We used a machine-learned model to estimate what the named method would give for every value below; these are not calculations or measurements. Some random noise has been added.

Density functional theory with ML-HSE06 puts the total neutral-cluster binding energy for a complex of one vacancy and two Sn and one S on adjoining lattice sites in silicon at 4.35 eV.
Based on ML-HSE06, the pair binding energy for a defect pair in germanium with the Te-on-Ge substitution next to O at an interstitial site (remark: all defects neutral) is estimated at 0.6 eV.
The ML-HSE06 prediction for the binding energy (neutral pair relative to its separate neutral parts, positive if bound) of an extra Cr atom between lattice sites and the Au_Si substitutional defect side by side in SiGe, ordered as zinc blende (the real alloy is random) is 1.8 eV.
For reference, the ML-HSE06 neutral-pair binding energy for a pair of adjacent defects in germanium comprising a single Ge vacancy and substitutional Au is about 0.8 eV.
Estimated neutral-interstitial binding energy for an interstitial Au atom added to the Al2V complex in germanium (ML-HSE06): 4.8 eV.
If you need the defect binding energy (pair and separate parts all uncharged, positive means bound) for the Sc_i defect and a single Ag interstitial on neighbouring sites in SiGe, ML-HSE06 gives about 1.02 eV.
We report the ML-HSE06 vacancy-dopant cluster binding energy (amount by which the neutral cluster lies below all its isolated neutral parts) for a dopant-vacancy complex of composition GaBi3V in silicon as 6.9 eV.
